Surrogate-model predictions

At the estimated r2SCAN+rVV10 level, F-43m ErAuSn(110) on Fm-3m CaF2(110) shows a work of separation of 0.96 J/m². According to estimated r2SCAN+rVV10, an orthorhombic FeAl6(100)/β-Mo2N(001) junction has a work of separation of 3.05 J/m². At the estimated r2SCAN+rVV10 level, Fm-3m Ni(111) on Pm-3m MgAu(110) shows a work of separation of 2.92 J/m². At the estimated r2SCAN+rVV10 level, an orthorhombic CuTe(001)/tetragonal Ti5Si4(100) junction shows a work of separation of 1.69 J/m². At the estimated r2SCAN+rVV10 level, a hexagonal TaB2(10-12)/hexagonal NiSb(10-11) junction shows a work of separation of 3.77 J/m². At the estimated r2SCAN+rVV10 level, a cubic CeO2(111)/cubic GaN(111)A junction shows a work of separation of 1.77 J/m². According to estimated r2SCAN+rVV10, a tetragonal Nb4O5(201)/cubic LaPb3(111) junction has a work of separation of 1.46 J/m². At the estimated r2SCAN+rVV10 level, a fcc Co(111)/hexagonal BeO(10-10) junction (remark: this method failed a lab check: work of separation) shows a work of separation of 0.98 J/m². According to estimated r2SCAN+rVV10, P2/c NiWO4(120) on I4/mmm Bi2O2Se(112) has a work of separation of 0.79 J/m². According to estimated r2SCAN+rVV10, a 413 MAX phase AlTi4N3(0001)/C15 YNi2(100) junction has a work of separation of 4.08 J/m². At the estimated r2SCAN+rVV10 level, a hexagonal AuSn(0001)/B2 ErMg(110) junction shows a work of separation of 2.87 J/m². According to estimated r2SCAN+rVV10, Cmc21 MoP2(010) on Cmcm BaPd(111) has a work of separation of 1.89 J/m². At the estimated r2SCAN+rVV10 level, Pmmn RuB2(110) on Pn-3m Ag2O(110) (remark: this method failed a lab check: work of separation) shows a work of separation of 3.12 J/m². At the estimated r2SCAN+rVV10 level, P-62m TaN(10-10) on Pm-3m MgAg(110) shows a work of separation of 2.73 J/m². At the estimated r2SCAN+rVV10 level, P-4m2 AlInP2(001) [zincblende (100)] on P-3m1 CaZn2As2(10-11) shows a work of separation of 1.08 J/m². At the estimated r2SCAN+rVV10 level, Fd-3m HfW2(111) on P-4m2 InGaSb2(001) [zincblende (100)] (remark: this method failed a lab check: work of separation) shows a work of separation of 3.52 J/m².